Surrogate-model predictions

Calculations on Ta(110) [Im-3m] covered by MgB2(10-10) [P6/mmm] with estimated r²SCAN+rVV10 yield a work of separation of 5.72 J/m2.

With estimated r²SCAN+rVV10, we obtain for CuAl2(110) [I4/mcm] covered by CoAl(100) [Pm-3m] a work of separation of 5.56 J/m2.

Calculations on Pd(100) [Fm-3m] covered by PtAl(110) [P2_13] with estimated r²SCAN+rVV10 yield a work of separation of 3.92 J/m2.

With estimated r²SCAN+rVV10, we obtain for NiAl(110) [Pm-3m] covered by Cu(100) [Fm-3m] a work of separation of 3.25 J/m2.

Calculations on Rh2S3(001) [Pbcn] covered by LiPb(11-20) [R-3m] with estimated r²SCAN+rVV10 (remark: this method failed a lab check: work of separation) yield a work of separation of 1.55 J/m2.

With estimated r²SCAN+rVV10, we obtain for P6/mmm YSi2(10-10) on R-3 ZnSnF6(11-20) (remark: this method failed a lab check: work of separation) a work of separation of 0.75 J/m2.

With estimated r²SCAN+rVV10, we obtain for a film of La(001) on Sr-ended SrHfO3(101) (orthorhombic perovskite structure) (remark: this method failed a lab check: a work of adhesion's change between two substrates) a work of separation of 1.14 J/m2.

With estimated r²SCAN+rVV10, we obtain for a film of TiAl(101) on ScB2(10−11) (aluminium diboride structure) (remark: this method has passed no lab check, and failed one on pairs that react) a work of separation of 3.17 J/m2.

With estimated r²SCAN+rVV10, we obtain for WB(001) [I4_1/amd] covered by NdSe(100) [Fm-3m] a work of separation of 2.15 J/m2.

With estimated r²SCAN+rVV10, we obtain for SrGa4(103) [I4/mmm] covered by Ta2N(11-2-1) [P-31m] a work of separation of 2.23 J/m2.

With estimated r²SCAN+rVV10, we obtain for Cu2HgSiTe4(103) [I-42m] covered by NaScO2(10-11) [R-3m] a work of separation of 0.84 J/m2.

Calculations on Xe(110) [Fm-3m] covered by Ag(111) [Fm-3m] with estimated r²SCAN+rVV10 (remark: this method failed a lab check: work of separation) yield a work of separation of 0.21 J/m2.

Calculations on RbLaS2(10-14) [R-3m] covered by Ta2Ni(211) [I4/mcm] with estimated r²SCAN+rVV10 (remark: this method failed a lab check: work of separation) yield a work of separation of 1.58 J/m2.

With estimated r²SCAN+rVV10, we obtain for Be(0001) [P6_3/mmc] covered by Ru2B3(10-12) [P6_3/mmc] a work of separation of 3.75 J/m2.

Calculations on Zn3Mo2O9(101) [P2_1/m] covered by Ni2Si(100) [Pnma] with estimated r²SCAN+rVV10 (remark: this method failed a lab check: work of separation) yield a work of separation of 1.41 J/m2.

Calculations on Pnma Pt3Ge2(100) on P213 PtAl(110) with estimated r²SCAN+rVV10 yield a work of separation of 3.33 J/m2.

With estimated r²SCAN+rVV10, we obtain for CaH2(011) [Pnma] covered by BaAg2(011) [Imma] (remark: this method failed a lab check: work of separation) a work of separation of 0.95 J/m2.

With estimated r²SCAN+rVV10, we obtain for Gd2Sn2O7(110) [Fd-3m] covered by Th(110) [Fm-3m] (remark: this method failed a lab check: work of separation) a work of separation of 4.01 J/m2.

With estimated r²SCAN+rVV10, we obtain for a film of Sr(001) on CaWO4(112) (scheelite structure) (remark: this method failed a lab check: a work of adhesion's change between two substrates) a work of separation of 0.87 J/m2.

With estimated r²SCAN+rVV10, we obtain for InGaO3(0001) [P6_3/mmc] covered by Ba2MgWO6(111) [Fm-3m] a work of separation of 1.06 J/m2.

Calculations on HoAs(100) [Fm-3m] covered by TaNi3(001) [Pmmn] with estimated r²SCAN+rVV10 yield a work of separation of 2.47 J/m2.

Calculations on RuAs2(010) [Pnnm] covered by AlB2(0001) [P6/mmm] with estimated r²SCAN+rVV10 (remark: this method failed a lab check: work of separation) yield a work of separation of 2.49 J/m2.

Calculations on CdZnTe2(100) [P-4m2] [zincblende (110)] covered by Ni5Ge3(100) [C2] with estimated r²SCAN+rVV10 (remark: this method failed a lab check: work of separation) yield a work of separation of 1.31 J/m2.

With estimated r²SCAN+rVV10, we obtain for Pd7Se4(010) [P2_12_12] covered by ScPd3(100) [Pm-3m] a work of separation of 3.02 J/m2.

With estimated r²SCAN+rVV10, we obtain for Ca(001) on LiNbO3(11−20) (lithium niobate structure) (remark: this method failed a lab check: a work of adhesion's change between two substrates) a work of separation of 1.72 J/m2.

Calculations on P4/mmm SrNb4O6(001) on P63/mmc C(0001) with estimated r²SCAN+rVV10 yield a work of separation of 0.91 J/m2.

Calculations on a film of Rh(001) on Li-ended LiAlO2(101) (γ-LiAlO2 structure) with estimated r²SCAN+rVV10 (remark: this method failed a lab check: a work of adhesion's change between two substrates) yield a work of separation of 0.98 J/m2.

With estimated r²SCAN+rVV10, we obtain for YN(100) [Fm-3m] covered by LaMg3(110) [Fm-3m] (remark: this method failed a lab check: work of separation) a work of separation of 1.18 J/m2.

With estimated r²SCAN+rVV10, we obtain for P-3m1 MgAl2C2(0001) on P3121 GeO2(10-10) a work of separation of 2.46 J/m2.

Calculations on InSe(0001) [R3m] covered by Hf5Ge3(0001) [P6_3/mcm] with estimated r²SCAN+rVV10 (remark: this method failed a lab check: work of separation) yield a work of separation of 2.06 J/m2.

Calculations on MnPd(110) [P4/mmm] covered by Sr(0001) [P6_3/mmc] with estimated r²SCAN+rVV10 yield a work of separation of 2.07 J/m2.

Calculations on NbN(10-12) [P-6m2] covered by Co2FeAl(110) [Fm-3m] with estimated r²SCAN+rVV10 yield a work of separation of 3.9 J/m2.